ML estimates (not calculations)

La$_2$O$_2$Se in I4$_1$/amd, V$_{Se}$ defect, Δμ at the growth limit of lowest defect ΔH$_f$
functional: ML-r2SCAN with HSE06 band edges
remark: further charges may be stable
formation energy with Fermi level in mid gap: -0.81 eV

KTbZnTe$_3$ in Cmcm, H$_{i}$ defect
functional: an ML model of the study of a defect (r2SCAN+rVV10, against HSE06's band edges)
remark: further charges may be stable
defect's formation energy in mid-gap, under the growth that favours it: 1.84 eV